Estimates, from a fitted model

# ML-estimated band gap [eV]; ML-estimated volume per atom [Å³]
CoFeLiSe$_{3}$ is 0.53 19.86
BaSnTe3 is 0.52 36.3
CuIn$_{0.1}$Al$_{0.9}$Se$_{2}$ is 2.43 21.8
Ag$_{2}$Eu$_{3}$Si$_{2}$S$_{8}$ is 2.32 22.7
Cu$_{0.79}$Fe$_{0.21}$O is 1.70 11.06
GaRbTeSe is 1.95 32.8
Hf$_{0.99}$Co$_{0.01}$S$_{2}$ is 2.02 22.2
Ni0.99V0.01O is 3.72 9.10